These calculated values have been blurred a little, so none is exact

Within approximate DFT-r2SCAN, silver diffusing interstitially in ordered ferroelectric HfZrO4 (Pc) (doubly positive, unpaired electrons: 1) is found to have a migration energy barrier along the [1 0 0] direction of 1.45 eV.
Mo on In's site next to interstitial H in bixbyite In2O3 (Ia-3) was studied in approximate DFT-HSE06, where its association energy (Mo_In[+3] + H_i[+1] → (Mo_In-H_i)[+4], isolated defects minus complex) equals -0.58 eV.
Within approximate DFT-HSE06, a hydrogen–vacancy defect pair (H_i–v_Si) in HfSiO4 (I41/amd) (remark: the host may rearrange around v_Si–H_i(+1); v_Si(+2) can rearrange into a lower defect; the host may rearrange around v_Si(+2); v_Si can rearrange into a lower defect) is found to have an association energy (p-type limit, E_F = E_v, isolated defects minus complex) of 1.88 eV.
Within approximate DFT-HSE06, a hydrogen–vacancy defect pair (H_i–v_Hf) in monoclinic HfO2 (P21/c) (remark: v_Hf(-4) may not be converged) is found to have an association energy (v_Hf[−4] + H_i[+1] → (v_Hf-H_i)[−3], isolated defects minus complex) of 2.58 eV.
Within approximate DFT-HSE06, a vacancy–selenium defect pair (v_As–Se_As) in cubic GaAs (remark: the host may rearrange around Se_As–v_As(0); Se_As–v_As can rearrange into a lower defect) is found to have a (+2/0) charge transition level above the VBM of 0.62 eV.
Within approximate DFT-HSE06, an antimony–indium defect pair (Sb_Si–In_Si) in diamond cubic Si is found to have an association energy (n-type limit, E_F = E_c, isolated defects minus complex) of 0.33 eV.
A vacancy–carbon defect pair (v_O–C_O) in α-Al2O3 was studied in approximate DFT-HSE06, where its association energy (C_O[0] + v_O[+1] → (C_O-v_O)[+1], isolated defects minus complex) equals 1.08 eV.
A gallium–zinc defect pair (Ga_i–Zn_Ga) in wurtzite GaN (P63mc) was studied in approximate DFT-HSE06 (remark: Zn_Ga–Ga_i(+2) has rearranged away from the named sites; Zn_Ga–Ga_i(0) has rearranged away from the named sites), where its (+2/0) charge transition level above the VBM equals 2.79 eV.
A vacancy–beryllium defect pair (v_In–Be_Ga) in CuAu-I ordered InGaAs2 (alloy with ordered site occupancy) was studied in approximate DFT-HSE06 (remark: Be_Ga–v_In(-3) can rearrange into a lower defect; Be_Ga–v_In can rearrange into a lower defect; at or just beyond a band edge in HSE06), where its (−2/−3) charge transition level below the CBM equals 0.02 eV.
N migration by the vacancy mechanism in BeO (P63mc) (wurtzite, on O's site, paired with a vacancy of O, charge +1) was studied in approximate DFT-r2SCAN, where its energy barrier for migration within the (0 0 1) plane equals 2.66 eV.
Mg on Si's site next to Sn on Si's site in alpha-quartz SiO2 (P3221) was studied in approximate DFT-HSE06 (remark: the host may rearrange around Mg_Si–Sn_Si(+2); the host may rearrange around Mg_Si–Sn_Si(0)), where its (+2/0) charge transition level above the VBM equals 0.79 eV.
O on C's site next to a vacancy of C in 4H-SiC (P63mc) was studied in approximate DFT-HSE06, where its association energy (O_C[+2] + v_C[0] → (O_C-v_C)[+2], isolated defects minus complex) equals 1.39 eV.